Estimated by a model fitted to DFT

1. Fm-3m Cs2ZrCl6(100) on R-3m Sr3P2O8(01-12): ML-predicted r²SCAN+rVV10 work of separation 0.25 J/m²
2. cubic germanium(100)/cubic rubidium bromide (110): ML-predicted r²SCAN+rVV10 work of separation 0.41 J/m²
3. cubic trimolybdenum silicide (111)/trigonal zirconium ditelluride (0001): ML-predicted r²SCAN+rVV10 work of separation 1.84 J/m²
4. Pm-3n W(110) on Fm-3m Cs2PtCl6(110): ML-predicted r²SCAN+rVV10 (remark: this method failed a lab check: work of separation) work of separation 1.61 J/m²
5. P63/mmc V2GaC(0001) on F-43m InSb(110): ML-predicted r²SCAN+rVV10 (remark: this method failed a lab check: work of separation) work of separation 2.47 J/m²
6. P63/mcm Sc5Ge3(0001) on P2/c GdTaO4(010): ML-predicted r²SCAN+rVV10 (remark: this method failed a lab check: work of separation) work of separation 1.78 J/m²
7. trigonal hafnium ditelluride (0001)/tetragonal neodymium oxychloride (001): ML-predicted r²SCAN+rVV10 (remark: this method failed a lab check: work of separation) work of separation 0.22 J/m²
8. cubic rhodium silicide (111)/rhombohedral yttrium oxyfluoride (01-12): ML-predicted r²SCAN+rVV10 (remark: this method failed a lab check: work of separation) work of separation 1.33 J/m²
9. cubic zinc selenide (110)/cubic boron phosphide (110): ML-predicted r²SCAN+rVV10 work of separation 0.92 J/m²
10. zirconium(0001)/wurtzite-type zinc oxide (11−20) stack: ML-predicted r²SCAN+rVV10 (remark: this method failed a lab check: a work of adhesion's change between two substrates) work of separation 3.85 J/m²
11. cubic Nb3Al2C(110)/tetragonal Hf3Si2(110): ML-predicted r²SCAN+rVV10 work of separation 4.45 J/m²
12. cubic carbon(110)/rhombohedral KSmS2(0001): ML-predicted r²SCAN+rVV10 work of separation 0.39 J/m²
13. rhombohedral LaCuO3(01-12)/cubic copper niobium sulfide (100): ML-predicted r²SCAN+rVV10 (remark: this method failed a lab check: work of separation) work of separation 1.07 J/m²
14. rhombohedral scandium chloride (0001)/trigonal magnesium iodide (0001): ML-predicted r²SCAN+rVV10 work of separation 0.17 J/m²
15. hexagonal indium nitride (10-10)/cubic barium stannate (100): ML-predicted r²SCAN+rVV10 work of separation 1.69 J/m²
16. tetragonal ruthenium dioxide (110)/cubic copper(110): ML-predicted r²SCAN+rVV10 work of separation 1.97 J/m²
17. trigonal platinum ditelluride (0001)/orthorhombic Zr2Se(010): ML-predicted r²SCAN+rVV10 work of separation 1.75 J/m²
18. cubic MgCu2(100)/rhombohedral gallium oxide (10-11): ML-predicted r²SCAN+rVV10 (remark: this method failed a lab check: work of separation) work of separation 2.67 J/m²
19. orthorhombic Pd7Se4(110)/orthorhombic molybdenum digermanide (001): ML-predicted r²SCAN+rVV10 work of separation 2.71 J/m²
20. P-3m1 Ta2C(01-11) on Pmmn CrSBr(001): ML-predicted r²SCAN+rVV10 (remark: this method failed a lab check: work of separation) work of separation 0.54 J/m²
21. rhombohedral diyttrium carbide (0001)/orthorhombic Cu2HgSiS4(010): ML-predicted r²SCAN+rVV10 (remark: this method failed a lab check: work of separation) work of separation 2.57 J/m²
22. hexagonal scandium diboride (11-20)/orthorhombic calcium orthogermanate (100): ML-predicted r²SCAN+rVV10 (remark: this method failed a lab check: work of separation) work of separation 1.59 J/m²
23. hexagonal dihafnium sulfide (10-12)/tetragonal yttrium pyrogermanate (001): ML-predicted r²SCAN+rVV10 (remark: this method failed a lab check: work of separation) work of separation 2.21 J/m²
24. R-3 Mo3Te4(10-11) on Fm-3m PbTe(100): ML-predicted r²SCAN+rVV10 (remark: this method failed a lab check: work of separation) work of separation 0.4 J/m²